an ML model of an optimally tuned hybrid with spin-orbit coupling predicts that calcium peroxide (CaO2) in C2/c has a predicted band gap of 7.0 eV.
ML-hybrid DFT (HSE06) predicts that Sr4Mn2As5 in P-3m1 has a predicted band gap of 0.0 eV.